Estimated by a model fitted to DFT

## manganese arsenide (10-10) [P6_3/mmc]/vanadium(100) [Im-3m] junction
ML-predicted r²SCAN+rVV10 results
interfacial work of separation: 3.19 J/m^2

## Pt2Te3(0001) [R-3m]/titanium disilicide (001) [Cmcm] junction
ML-predicted r²SCAN+rVV10 results
interfacial work of separation: 0.85 J/m^2

## Rb2HgO2(101) [I4/mmm]/dysprosium chloride (001) [Cmcm] junction
ML-predicted r²SCAN+rVV10 results
interfacial work of separation: 0.27 J/m^2

## antimony(0001)/Y-ended yttrium diboride (11−21) interface
ML-predicted r²SCAN+rVV10 results
remark: this method has passed no lab check, and failed one on pairs that react
interfacial work of separation: 1.37 J/m^2

## LaMg2(100) [Fd-3m]/SmRh(110) [Pm-3m] junction
ML-predicted r²SCAN+rVV10 results
interfacial work of separation: 2.14 J/m^2

## ruthenium(10-11) [P6_3/mmc]/lanthanum vanadate (010) [P2_1/c] junction
ML-predicted r²SCAN+rVV10 results
remark: this method failed a lab check: work of separation
interfacial work of separation: 1.21 J/m^2

## hafnium(0001)/N-ended molybdenum mononitride (11−20) interface
ML-predicted r²SCAN+rVV10 results
remark: this method has passed no lab check, and failed one on pairs that react
interfacial work of separation: 4.54 J/m^2

## hafnium oxide (001) [Pbca]/AgYTe2(001) [P-42_1m] junction
ML-predicted r²SCAN+rVV10 results
interfacial work of separation: 0.84 J/m^2

## niobium tetratelluride (110) [P4/mcc]/ScPd3(110) [Pm-3m] junction
ML-predicted r²SCAN+rVV10 results
interfacial work of separation: 2.1 J/m^2

## nickel ditelluride (0001) [P-3m1]/Nb2B3(010) [Cmcm] junction
ML-predicted r²SCAN+rVV10 results
interfacial work of separation: 2.59 J/m^2

## dititanium oxide (0001) [P-3m1]/dicesium trisulfide (110) [Cmc2_1] junction
ML-predicted r²SCAN+rVV10 results
remark: this method failed a lab check: work of separation
interfacial work of separation: 1.45 J/m^2

## Im-3m Cr(111) on P-3m1 Ni2In3(0001)
ML-predicted r²SCAN+rVV10 results
interfacial work of separation: 3.56 J/m^2

## lead(001)/polar orthorhombic hafnia-type hafnium oxide (210) interface
ML-predicted r²SCAN+rVV10 results
remark: this method failed a lab check: a work of adhesion's change between two substrates
interfacial work of separation: 0.63 J/m^2

## Al3Sc(111)/diamond-type carbon(111) interface
ML-predicted r²SCAN+rVV10 results
remark: this method failed its lab check
interfacial work of separation: 1.24 J/m^2

## tin(101) [I4_1/amd]/titanium cobalt antimonide (110) [F-43m] junction
ML-predicted r²SCAN+rVV10 results
remark: this method failed a lab check: work of separation
interfacial work of separation: 1.79 J/m^2

## molybdenum(110)/potassium bromide (001) interface
ML-predicted r²SCAN+rVV10 results
remark: this method failed a lab check: a work of adhesion's change between two substrates
interfacial work of separation: 0.52 J/m^2

## Ti2InN(10-10) [P6_3/mmc]/nickel monoboride (010) [Cmcm] junction
ML-predicted r²SCAN+rVV10 results
interfacial work of separation: 2.34 J/m^2

## Cmc21 Ag2GeS3(100) on Fm-3m PbS(100)
ML-predicted r²SCAN+rVV10 results
interfacial work of separation: 0.38 J/m^2

## Nb5N6(10-10) [P6_3/mcm]/Hf3Ge2(100) [P4/mbm] junction
ML-predicted r²SCAN+rVV10 results
interfacial work of separation: 4.29 J/m^2

## silica(10-10) [P3_221]/sodium antimonide (10-10) [P6_3/mmc] junction
ML-predicted r²SCAN+rVV10 results
interfacial work of separation: 1.35 J/m^2

## silver(110) [Fm-3m]/bismuth oxysulfide (110) [Pnnm] junction
ML-predicted r²SCAN+rVV10 results
remark: this method failed a lab check: work of separation
interfacial work of separation: 0.84 J/m^2

## YRh2(111) [Fd-3m]/BaAgP(0001) [P6_3/mmc] junction
ML-predicted r²SCAN+rVV10 results
remark: this method failed a lab check: work of separation
interfacial work of separation: 1.49 J/m^2

## Fm-3m PaN(100) on Fm-3m Ca(111)
ML-predicted r²SCAN+rVV10 results
interfacial work of separation: 1.25 J/m^2

## sodium bromide (100) [Fm-3m]/rubidium hydride (110) [Fm-3m] junction
ML-predicted r²SCAN+rVV10 results
interfacial work of separation: 0.33 J/m^2

## I4/m Nb4N5(001) on Fm-3m RbBr(100)
ML-predicted r²SCAN+rVV10 results
remark: this method failed a lab check: work of separation
interfacial work of separation: 0.51 J/m^2

## iron platinum (100) [P4/mmm]/rubidium iodide (110) [Fm-3m] junction
ML-predicted r²SCAN+rVV10 results
remark: this method failed a lab check: work of separation
interfacial work of separation: 0.54 J/m^2

## molybdenum phosphide (10-10) [P-6m2]/CuNbO3(110) [C2/m] junction
ML-predicted r²SCAN+rVV10 results
remark: this method failed a lab check: work of separation
interfacial work of separation: 1.2 J/m^2

## RuAl(110) on Si2N2O(010) (sinoite structure)
ML-predicted r²SCAN+rVV10 results
remark: this method failed its lab check
interfacial work of separation: 2.3 J/m^2

## Fm-3m Al(111) on P-62m CaP(10-10)
ML-predicted r²SCAN+rVV10 results
remark: this method failed a lab check: work of separation
interfacial work of separation: 1.27 J/m^2

## copper(I) iodide (111)B [F-43m]/sodium telluride (111) [Fm-3m] junction
ML-predicted r²SCAN+rVV10 results
interfacial work of separation: 0.39 J/m^2

## HoHg(100) [Pm-3m]/ditantalum boride (001) [I4/mcm] junction
ML-predicted r²SCAN+rVV10 results
interfacial work of separation: 3.5 J/m^2

## I4/mmm Pa(110) on Pm-3m TiRe(100)
ML-predicted r²SCAN+rVV10 results
interfacial work of separation: 5.84 J/m^2